Surrogate-model predictions

[ML-r2SCAN+rVV10] interface between Rh (111) and CuAl2-type Ni2B (112) (remark: this method has passed no lab check, and failed one on pairs that react): ideal work of separation = 4.6 J/m2
[ML-r2SCAN+rVV10] AlTi4N3 (0001)/NbRuSb (100) (remark: this method failed a lab check: work of separation): ideal work of separation = 3.4 J/m2
[ML-r2SCAN+rVV10] ThP (100)/V (100): ideal work of separation = 3.4 J/m2
[ML-r2SCAN+rVV10] Be(0001) on HfSi2(101) (C49 structure) (remark: this method has passed no lab check, and failed one on pairs that react): ideal work of separation = 2.2 J/m2